# Neural-network predictions (not first-principles results)

SrY2O4 (Pnma) | ML-r²SCAN | mdh* 4.8 mₑ
Cd4SiS6 (Cc) | ML-r²SCAN | mdh* 2.32 mₑ
CuAlGeS4 (I-4) | ML-r2SCAN+rVV10 | mdh* 4.2 mₑ
CaGe(PO4)2 (C2/m) | ML-r²SCAN | mdh* 3.24 mₑ
NaFeTi3O8 (Cm) | ML-r2SCAN+U | mdh* 7.9 mₑ
Na3Ni2OsO6 (C2/m) | ML-r2SCAN+U | mdh* 9.0 mₑ
CaY2TiO6 (Cmcm) | ML-r²SCAN | mdh* 3.50 mₑ
C14H14N6O (Cc) | ML-r2SCAN+rVV10 | mdh* 10.2 mₑ
Rb2NbRhBr7Cl2 (P-1) | ML-r2SCAN+rVV10 | mdh* 7.1 mₑ
K2MgSnO4 (I-4) | ML-r²SCAN | mdh* 9.8 mₑ
Bi2BaPtO6 (P2_1/c) | ML-r²SCAN | mdh* 3.43 mₑ
YSnTaO6 (P-31c) | ML-r²SCAN | mdh* 12.4 mₑ
Gd3BiO6 (R-3) | ML-r²SCAN | mdh* 5.3 mₑ
ordered Ba1.5Ca1.5SbN (P6_3/mmc) | ML-r2SCAN+rVV10 | mdh* 0.41 mₑ
BaCeH2I4 (P-6m2) | ML-r2SCAN+rVV10 | mdh* 4.1 mₑ
K3LiSrCl6 (R-3c) | ML-r2SCAN+rVV10 | mdh* 9.7 mₑ
Ag16PbCd8Ge7S32 (P1) | ML-r²SCAN | mdh* 2.44 mₑ
Sr3Cr2HfO9 (C2) | ML-r2SCAN+U | mdh* 6.6 mₑ
Sr2HfF8 (C2/m) | ML-r²SCAN | mdh* 12.6 mₑ
CdSe (P6_3mc) | ML-r2SCAN+rVV10 | mdh* 1.68 mₑ
C11H20N2O2 (Pc) | ML-r2SCAN+rVV10 | mdh* 11.4 mₑ
PbSbO2Br (Cmcm) | ML-r²SCAN | mdh* 3.01 mₑ
ordered K0.5Li0.5C (P4_2/mmc) | ML-r²SCAN | mdh* 7.3 mₑ
MnV4O12 (P1) | ML-r2SCAN+U | mdh* 9.2 mₑ
Ca2W3O8 (P-1) | ML-r2SCAN+U | mdh* 8.2 mₑ
Y2SiO4(CO3) (P-1) | ML-r²SCAN | mdh* 7.3 mₑ
Y2(SO4)3 (C2/c) | ML-r²SCAN | mdh* 12.0 mₑ
Cs2RbK3Cl6 (C2/m) | ML-r2SCAN+rVV10 | mdh* 8.7 mₑ
Cu2SiSe3 (Cc) | ML-r²SCAN | mdh* 1.37 mₑ
LiSb2(PO4)3 (P2_1/c) | ML-r2SCAN+rVV10 | mdh* 6.0 mₑ
Ca2SnO4 (C2) | ML-r2SCAN+U | mdh* 7.5 mₑ
Zr3Mn3Ni4O16 (Pm-3m) | ML-r2SCAN+U | mdh* 6.0 mₑ